Machine-learning estimates, not calculations

## P6_3/mmc rhodium monotelluride (10-10) grown on Fm-3m erbium arsenide (100)
ML-estimated r²SCAN+rVV10 results
work of separation per unit area: 0.8 J/m2